However they are worded, all statements below give machine-learned estimates of the named method's results, not calculations or measurements. Some random noise has been added.

Next is the Hf_i defect and Na occupying one Ge site in adjacent positions in the germanium lattice, where ML-estimated HSE06 puts the pairing energy (isolated neutral defects minus neutral pair, positive if bound) at about 2.82 eV.
Entry for a complex of the Cl interstitial and the In-on-Ge substitution at nearest-neighbour separation in Ge: ML-estimated HSE06 pair binding strength (energy by which the neutral pair lies below its separate neutral constituents) = about 0.9 eV.
Within the ML-estimated HSE06 approximation, the pairwise binding energy for an extra C atom between lattice sites next to Fe substituting for Si in Si (Fd-3m) (remark: all defects neutral) takes the value about 2.3 eV.
With the ML-estimated HSE06 functional, the trapping energy (energy released when the neutral cluster binds one more neutral interstitial) for Pt at an interstitial site bound to a cluster of one Bi substituted next to a vacancy in Si works out to 3.7 eV.
In this work, the interface segregation energy for the Zn interstitial where TiPt3 meets Si(111) (remark: an idealized interface) at the ML-estimated r2SCAN level is -2.4 eV.
Within the ML-estimated HSE06 approximation, the binding energy for Ni substituting for Si next to the Sn-on-Si substitution in Si (Fd-3m) (remark: all defects neutral) takes the value 0.2 eV.
As for the Au(111)/ZrO2(001) (baddeleyite structure) interface with 5.6e14 atoms/cm² of Cl (remark: this method failed a lab check: a work of adhesion's change between two substrates), the film-substrate work of separation (including relaxation, with the impurity remaining on the surface where it is more stable) with ML-estimated r2SCAN+rVV10 comes out at 0.39 J/m².
